# Predictions of a model fitted to DFT for known or invented materials (not calculations)

According to ML-r2SCAN+rVV10, rhombohedral CaLaBiTe (space group R3m) has a Young's modulus of 67 GPa.
At the ML-DFT-PBEsol level, Er4Sc3BiCl24 (space group R3) shows a Young's modulus of 18.6 GPa.
At the ML-DFT-r2SCAN level, rhombohedral Ti3Co4In (space group R-3m) shows a Young's modulus of 238 GPa.
According to ML-DFT-r2SCAN, tetragonal V3Mg2 (space group I4/mmm) has a Young's modulus of 124 GPa.
According to ML-DFT-r2SCAN, trigonal TiMoC (space group P3m1) has a Young's modulus of 307 GPa.
At the ML-DFT-r2SCAN level, Ta5C4O (space group R-3m) shows a Young's modulus of 379 GPa.
At the ML-DFT-r2SCAN level, triclinic K7Zn4InSe8 (space group P1) shows a Young's modulus of 29.9 GPa.
According to ML-r2SCAN+U, rhombohedral PbGe(PO4)2 (space group R3m) has a Young's modulus of 156 GPa.